Estimates for ideal, clean interfaces

According to ML-estimated r2SCAN+rVV10, the Ho(0001) (P63/mmc)/HfTe2(0001) (P-3m1) interface has an ideal work of separation of 1.58 J/m^2.

At the ML-estimated r2SCAN+rVV10 level, the BaZnOS(110) (Cmcm)/Tl2PtCl6(111) (Fm-3m) interface shows an ideal work of separation of 0.61 J/m^2.

At the ML-estimated r2SCAN+rVV10 level, Pm-3m ScRh3(100) on Pnma CaZrO3(001) (remark: this method failed a lab check: work of separation) shows an ideal work of separation of 1.72 J/m^2.

At the ML-estimated r2SCAN+rVV10 level, C2/c Nb2O5(001) on P3121 BeF2(10-11) shows an ideal work of separation of 0.89 J/m^2.

According to ML-estimated r2SCAN+rVV10, Pm-3m TbMg(110) on P42/mnm ZnF2(100) (remark: this method failed a lab check: work of separation) has an ideal work of separation of 3.21 J/m^2.

At the ML-estimated r2SCAN+rVV10 level, the Hf3Al3C5(0001) (P63/mmc)/Tc(10-11) (P63/mmc) interface shows an ideal work of separation of 4.01 J/m^2.

At the ML-estimated r2SCAN+rVV10 level, the ScRh3(100) (Pm-3m)/Pt(100) (Fm-3m) interface shows an ideal work of separation of 5.61 J/m^2.

According to ML-estimated r2SCAN+rVV10, the ZrNi3(10-10) (P63/mmc)/CoGa(110) (Pm-3m) interface has an ideal work of separation of 3.75 J/m^2.

According to ML-estimated r2SCAN+rVV10, the Al(100) (Fm-3m)/KGa3(112) (I-4m2) interface (remark: this method failed a lab check: work of separation) has an ideal work of separation of 1.4 J/m^2.

At the ML-estimated r2SCAN+rVV10 level, P63/mmc Cd(0001) on P6/mmm VB2(10-12) shows an ideal work of separation of 2.07 J/m^2.

According to ML-estimated r2SCAN+rVV10, the TaAs(103) (I41md)/NiGe(001) (Pnma) interface has an ideal work of separation of 2.22 J/m^2.

At the ML-estimated r2SCAN+rVV10 level, the V(110) (Im-3m)/CrN(100) (Fm-3m) interface (remark: this method failed a lab check: work of separation) shows an ideal work of separation of 2.99 J/m^2.

At the ML-estimated r2SCAN+rVV10 level, the TiO2(100) (P42/mnm)/ZnAs(001) (Pbca) interface shows an ideal work of separation of 0.39 J/m^2.

At the ML-estimated r2SCAN+rVV10 level, I41/amd Sn(100) on R-3m BaNiF6(11-20) (remark: this method failed a lab check: work of separation) shows an ideal work of separation of 1.32 J/m^2.

According to ML-estimated r2SCAN+rVV10, the ScS(100) (Fm-3m)/GaS(0001) (P63/mmc) interface (remark: this method failed a lab check: work of separation) has an ideal work of separation of 0.41 J/m^2.

At the ML-estimated r2SCAN+rVV10 level, the NbAs2(001) (C2/m)/Ga2AsP(112) (P-4m2) [zincblende (110)] interface (remark: this method failed a lab check: work of separation) shows an ideal work of separation of 1.82 J/m^2.

At the ML-estimated r2SCAN+rVV10 level, the MoS2(0001) (P63/mmc)/K2Te(111) (Fm-3m) interface shows an ideal work of separation of 0.26 J/m^2.

At the ML-estimated r2SCAN+rVV10 level, the Ra(110) (Im-3m)/V3S(110) (I-42m) interface shows an ideal work of separation of 1.34 J/m^2.

According to ML-estimated r2SCAN+rVV10, Fm-3m RbCl(100) on Pmn21 Ag3PS4(100) has an ideal work of separation of 0.37 J/m^2.

At the ML-estimated r2SCAN+rVV10 level, the KMgF3(100) (Pm-3m)/SrGa4O7(100) (C2/c) interface shows an ideal work of separation of 1.05 J/m^2.

At the ML-estimated r2SCAN+rVV10 level, the interface between Al(001) and ZnAl2O4(001) (remark: this method failed a lab check: a work of adhesion's change between two substrates) shows an ideal work of separation of 1.26 J/m^2.

At the ML-estimated r2SCAN+rVV10 level, the TaTe2(20-1) (C2/m)/KHoS2(10-14) (R-3m) interface (remark: this method failed a lab check: work of separation) shows an ideal work of separation of 0.36 J/m^2.

According to ML-estimated r2SCAN+rVV10, the NiMnSb(110) (F-43m)/Ni3Se2(10-11) (R32) interface has an ideal work of separation of 1.5 J/m^2.

At the ML-estimated r2SCAN+rVV10 level, Fm-3m Cu(100) on P63/mmc Re(0001) shows an ideal work of separation of 3.95 J/m^2.

At the ML-estimated r2SCAN+rVV10 level, the Ge(100) (Fd-3m)/ZnSe2(100) (Pa-3) interface shows an ideal work of separation of 1.08 J/m^2.

At the ML-estimated r2SCAN+rVV10 level, the Yb(111) (Fm-3m)/TaSb2(10-1) (C2/m) interface shows an ideal work of separation of 2.05 J/m^2.

According to ML-estimated r2SCAN+rVV10, the TiGa3(101) (I4/mmm)/Bi2Ir2O7(111) (Fd-3m) interface has an ideal work of separation of 2.91 J/m^2.

At the ML-estimated r2SCAN+rVV10 level, Fm-3m NdTe(100) on R-3m PtCoO2(01-12) shows an ideal work of separation of 2.16 J/m^2.

At the ML-estimated r2SCAN+rVV10 level, the YCu5(10-10) (P6/mmm)/Pr2O2S(01-11) (P-3m1) interface (remark: this method failed a lab check: work of separation) shows an ideal work of separation of 1.22 J/m^2.

At the ML-estimated r2SCAN+rVV10 level, Pm-3m YZn(111) on P4/mmm PdHg(110) shows an ideal work of separation of 2.54 J/m^2.

At the ML-estimated r2SCAN+rVV10 level, Fm-3m ZrB12(110) on Fd-3m Bi2Ir2O7(110) shows an ideal work of separation of 4.03 J/m^2.

According to ML-estimated r2SCAN+rVV10, the ScB12(111) (Fm-3m)/La2O2S(0001) (P-3m1) interface (remark: this method failed a lab check: work of separation) has an ideal work of separation of 1.76 J/m^2.